ML-r2SCAN+rVV10 predicts that the TbZn(100)/LaNbO4(110) interface, lattice match 2 (remark: this method failed a lab check) has a work of separation of 1.48 J/m².